At the ML-r2SCAN level, Mg₃GaN [Pm-3m, no. 221] shows a r.m.s. Fermi speed of 7.54 ×10⁵ m/s. According to ML-r2SCAN+rVV10 with HSE06 band edges, Fm-3m AgCl(111) on Fm-3m PbS(100) has a conduction band discontinuity ΔEc (positive if higher in AgCl) of 0.79 eV. According to ML-r2SCAN+U, Sr₂CoNbO₆ [P-1, no. 2] has a splitting between the lowest CB and the next like-spin CB of 0.04 eV. At the ML-r2SCAN level, Hf4CP2Se [P-4m2] shows a width of the energy range where the principal components of Re ε differ in sign of 0.000 eV.